{"compound": "Ta3Mn7RhO19", "space_group": "P21/c", "method": "ML-HSE06", "predicted band gap [eV]": 1.79}
{"compound": "Zn4Se3Te", "space_group": "P-43m", "system": "Zn migration by the interstitial mechanism, charge: 2, path: the easiest", "method": "ML-r2SCAN on a learned potential's paths", "migration barrier [eV]": 0.51}
{"compound": "Cs3Al2F9", "space_group": "P63/mmc", "method": "ML-r2SCAN", "electronic permittivity": 2.08}
{"compound": "H18 O5 Te18", "space_group": "C2", "method": "ML-HSE06", "predicted band gap [eV]": 1.05}
{"compound": "Na2PdAs2S5", "space_group": "Cmcm", "system": "(023) surface", "method": "ML-r2SCAN", "surface energy [J/m²]": 0.23}
{"compound": "Au2 Ir1", "space_group": "I4/mmm", "method": "ML-r2SCAN", "plasma frequency [eV]": 6.27}
{"compound": "β-(InₓGa₁₋ₓ)₂O₃ (x = 0.125)–β-(AlₓIn₁₋ₓ)₂O₃ (x = 0.75) heterointerface (substrate: β-Al₀.₇₅In₀.₅Ga₀.₇₅O₃(010))", "method": "an ML model of a dielectric-dependent hybrid with spin–orbit coupling", "remark": "this method failed a lab check", "electron barrier from the first layer into the second [eV]": 1.03}
{"compound": "Al1 Bi1 Cu2 S4", "space_group": "P1̄", "method": "ML-r2SCAN", "predicted band gap [eV]": 0.60}
{"compound": "Ca impurity in Ru at T = 550 K", "method": "ML-r2SCAN", "free energy of segregation to grain boundaries [eV]": -1.16}
{"compound": "Tl(0001) coating on La₂O₃(0001) (A-type sesquioxide structure)", "method": "ML-r2SCAN+rVV10", "remark": "this method failed a lab check", "work of separation [J/m²]": 0.48}
{"compound": "monolayer WSSe (S side down) on Nb2CS2", "method": "ML-r2SCAN+rVV10", "unrelaxed work of separation [J/m²]": 0.34}
{"compound": "β-(AlₓGa₁₋ₓ)₂O₃ (x = 0.125)–β-AlₓIn₁₋ₓGaO₃ (x = 0.5) heterointerface (substrate: β-Al₀.₅Ga₁.₅O₃(010))", "method": "an ML model of a dielectric-dependent hybrid with spin–orbit coupling", "remark": "this method failed a lab check", "electron barrier from the first layer into the second [eV]": -0.42}
{"compound": "Cd3 Co14 Nd6 Si8", "space_group": "Cm", "method": "ML-r2SCAN", "bulk modulus [GPa]": 105}
{"compound": "TiInAg", "space_group": "I41/amd", "system": "(112) surface", "method": "ML-RPBE", "adsorption energy of O by RPBE [eV]": -1.90}
{"compound": "amorphous Hf71Ti23Si6 oxide", "method": "ML-r2SCAN+rVV10", "remark": "a learned potential made the glass", "formation energy [eV/atom]": -3.59}
{"compound": "O6 Rh1 Sc3", "space_group": "R3̄", "method": "ML-r2SCAN+rVV10", "mean electron mass [electron masses]": 3.2}